Approximate values from a learned model for materials that may not exist (not first-principles results)

ML-r2SCAN+rVV10 run on Nb4GeTe4 [Pbam] finished: mean sound velocity vm = 1.8 km s⁻¹
ML-r2SCAN run on AgRh2Bi2(SBi4)2 [C2/m] finished: mean sound velocity vm = 1.5 km s⁻¹
ML-r2SCAN run on Rh3Ge4 [Pnma] finished: mean sound velocity vm = 3.3 km s⁻¹
ML-r2SCAN run on CaZnGe2F12 [P21] finished: mean sound velocity vm = 2.6 km s⁻¹
ML-r2SCAN run on TaNbZn4 [F-43m] finished: mean sound velocity vm = 3.5 km s⁻¹
ML-r2SCAN run on Y2FeRu6Pt21Rh7 [P-3m1] finished: mean sound velocity vm = 2.8 km s⁻¹
ML-r2SCAN run on Sr2Ca3Ga5Ge5 [P-6m2] finished: mean sound velocity vm = 3.1 km s⁻¹
ML-r2SCAN run on In5Ga5Sn [P-6m2] finished: mean sound velocity vm = 1.2 km s⁻¹
ML-r2SCAN+rVV10 run on Hf3VTe8 [R-3m] finished: mean sound velocity vm = 1.5 km s⁻¹
ML-r2SCAN+rVV10 run on CaY5Te12Rh4Se [Ima2] finished: mean sound velocity vm = 2.3 km s⁻¹
ML-r2SCAN run on TiCr2Ge6 [C222] finished: mean sound velocity vm = 3.9 km s⁻¹
ML-r2SCAN+rVV10 run on Sn4GaBiTe2 [P2/m] finished: mean sound velocity vm = 1.9 km s⁻¹